Estimated by a model fitted to DFT

* Si-I, Na_i defect with interstitial Si as its nearest neighbour: estimated HSE06 binding energy at E_F = mid-gap 0.38 eV
* monoclinic hafnium oxide, defect pair of interstitial vanadium and a lutetium-for-hafnium substitution: ML-estimated HSE06 complex binding energy for Lu_Hf⁻ + vanadiumᵢ³⁺ ⇌ (Lu_Hf-vanadiumᵢ)²⁺ (positive if bound) 0.93 eV